ML estimates (not first-principles results):

We ran ML-r2SCAN on Sc6Y12Ce4Ge3Sb2Se9 [Amm2] and found that its energy of formation is -1.41 eV/atom.

We ran ML-optB86b-vdW on Sc8CS3 [R-3m] and found that its energy of formation is -1.18 eV/atom.